Values estimated by a neural network for possibly hypothetical materials.

* amorphous hafnium silicate covered by Mg$_{3}$Hf: ML-r2SCAN (remark: a learned potential made the glass) work of separation with slabs frozen at the interface geometry 1.41 J/m²
* triclinic PO$_{2}$(1-10) surface (P-1): ML-r2SCAN+rVV10 surface energy per unit area 0.20 J/m²
* monolayer PtS2 on VTe2: ML-r2SCAN+rVV10 unrelaxed interfacial cleavage energy 0.29 J/m²
* W12RhAl3 (R-3): ML-r2SCAN plasma frequency ω$_{p}$ 3.12 eV
* monolayer SnO on CoSi2(111): ML-r2SCAN+rVV10 unrelaxed interfacial cleavage energy 1.21 J/m²
* rhombohedral Y$_{2}$Ca$_{2}$O$_{5}$(0001) surface (R-3m): ML-r2SCAN+rVV10 ionization potential (IP) 6.73 eV
* triclinic ErNaP$_{2}$S$_{6}$ (P-1): ML-HSE06 ion-clamped dielectric constant 4.89
* cubic Ca$_{3}$SrO$_{4}$ (Pm-3m), interstitial Mg (Mg$_{i}$): an ML model of the study of a defect (r2SCAN, against HSE06's band edges, with one trapped carrier's self-interaction removed) (remark: further charges may be stable) defect formation enthalpy at mid-gap E$_{F}$ under the growth conditions most favourable to the defect 1.79 eV
* cubic Li$_{2}$Pd$_{3}$S(100) surface (P4$_{1}$32): ML-r2SCAN surface energy per unit area 0.91 J/m²
* tetragonal MgBiSbS$_{6}$ (P4$_{2}$nm), at 300 K: ML-r2SCAN+U κ$_{L}$ (isotopically pure) 3.9 W/m·K
* monoclinic AsS$_{2}$ (P2$_{1}$), Bi atom occupying a S lattice site (Bi$_{S}$), in the growth that favours it most: ML-r2SCAN+rVV10 with HSE06 band edges (remark: further charges may be stable) formation energy (E$_{F}$ = E$_{g}$/2) 1.77 eV
* tin triphosphide/gallium nitride (10-10) interface: ML-r2SCAN specific interface energy γ$_{i}$ 1.30 J/m²